Surrogate-model predictions for real and hypothetical materials (not simulated directly):

the Cu(Tc) alloy at 550 K was studied in ML-r2SCAN meta-GGA, where its Gibbs free energy of grain boundary segregation equals -0.30 eV.
Within ML-r2SCAN meta-GGA, Ga$_{2}$HfS$_{4}$ in P3m1 (at 300 K) is found to have a monoisotopic lattice thermal conductivity of 16.6 W/m-K.